## tetragonal Pb2ZrTiO6(100) [perovskite (110)] on orthorhombic AgCuS(110), lattice match 2
ML-r²SCAN+rVV10 results
remark: this method failed a lab check
work of separation per unit area: 0.9 J/m^2

## Cmcm CaAg(010) on Pnma TiSi(001)
ML-r²SCAN+rVV10 results
remark: this method failed a lab check
work of separation per unit area: 1.7 J/m^2

## P21/c La2Si2O7(011) on R-3m La4Se3(0001)
ML-r²SCAN+rVV10 results
remark: this method failed a lab check
work of separation per unit area: 1.2 J/m^2

## Pnma LaInO3(100) on I-42d AgAlSe2(101)
ML-r²SCAN+rVV10 results
remark: this method failed a lab check
work of separation per unit area: 1.3 J/m^2

## cubic La(100) on cubic NaH(100)
ML-r²SCAN+rVV10 results
remark: this method failed a lab check
work of separation per unit area: 0.5 J/m^2

## cubic MgAu(100) on orthorhombic TiSi(210)
ML-r²SCAN+rVV10 results
remark: this method failed a lab check
work of separation per unit area: 2.1 J/m^2

## cubic Pd(111) on trigonal La2O3(0001)
ML-r²SCAN+rVV10 results
remark: this method failed a lab check
work of separation per unit area: 1.3 J/m^2

## Pca21 HfO2(210) on Pnma LaBO3(101)
ML-r²SCAN+rVV10 results
remark: this method failed a lab check
work of separation per unit area: 1.9 J/m^2

## cubic LaPb3(111) on orthorhombic MoO3(100)
ML-r²SCAN+rVV10 results
remark: this method failed a lab check
work of separation per unit area: 1.4 J/m^2

## R-3m Sb2Te3(0001) on I-4 Ni3P(100), fit 2
ML-r²SCAN+rVV10 results
remark: this method failed a lab check
work of separation per unit area: 1.4 J/m^2

## cubic Pd(110) on rhombohedral TiNb3O6(10-11)
ML-r²SCAN+rVV10 results
remark: this method failed a lab check
work of separation per unit area: 1.8 J/m^2

## cubic Pt(111) on hexagonal NbN(10-10)
ML-r²SCAN+rVV10 results
remark: this method failed a lab check
work of separation per unit area: 2.6 J/m^2

## monoclinic TaSb2(001) on orthorhombic CaSO4(010), lattice match 4
ML-r²SCAN+rVV10 results
remark: this method failed a lab check
work of separation per unit area: 0.5 J/m^2

## cubic NbIr3(100) on hexagonal AlN(0001)A
ML-r²SCAN+rVV10 results
remark: this method failed a lab check
work of separation per unit area: 4.5 J/m^2

## cubic FeRh(110) on cubic AlSb(110)
ML-r²SCAN+rVV10 results
remark: this method failed a lab check
work of separation per unit area: 2.3 J/m^2

## hexagonal AuSn(0001) on rhombohedral Sb2Te2Se(0001)
ML-r²SCAN+rVV10 results
remark: this method failed a lab check
work of separation per unit area: 0.7 J/m^2

## cubic AlAs(110) on orthorhombic Cu3PSe4(110)
ML-r²SCAN+rVV10 results
remark: this method failed a lab check
work of separation per unit area: 0.7 J/m^2

## orthorhombic Sc2Se3(001) on orthorhombic Ba3GeO(010)
ML-r²SCAN+rVV10 results
remark: this method failed a lab check
work of separation per unit area: 1.2 J/m^2

## cubic LaMg2(111) on hexagonal AlB2(10-11)
ML-r²SCAN+rVV10 results
remark: this method failed a lab check
work of separation per unit area: 2.3 J/m^2

## P21/c La2Si2O7(011) on Fm-3m BaF2(111)
ML-r²SCAN+rVV10 results
remark: this method failed a lab check
work of separation per unit area: 0.7 J/m^2

## cubic Ni(111) on tetragonal CuInSe2(101)
ML-r²SCAN+rVV10 results
remark: this method failed a lab check
work of separation per unit area: 1.8 J/m^2

## orthorhombic Ca2Si(001) on cubic LiCl(100)
ML-r²SCAN+rVV10 results
remark: this method failed a lab check
work of separation per unit area: 0.4 J/m^2

## cubic Fe(110) on cubic SrN2O6(111), lattice match 2
ML-r²SCAN+rVV10 results
remark: this method failed a lab check
work of separation per unit area: 2.0 J/m^2

## cubic ScRh3(100) on rhombohedral Ga7Te10(01-12)
ML-r²SCAN+rVV10 results
remark: this method failed a lab check
work of separation per unit area: 2.6 J/m^2